Ge in Fd-3m, interstitial hydrogen atom (H_i); ML-r2SCAN with HSE06 band edges (remark: further charges may be stable); transition level ε(0/+) measured from the VBM: 0.56 eV
In8Sb7N in F-43m; ML-r2SCAN+rVV10; incompressibility: 48.9 GPa
In0.125Ga0.875As/MgS on GaAs(001); ML-HSE06 + SOC (remark: this method failed a lab check); VBO (first layer − the second layer): 2.50 eV
B2 NaH; ML-r2SCAN+rVV10; formation energy per atom: -0.22 eV per atom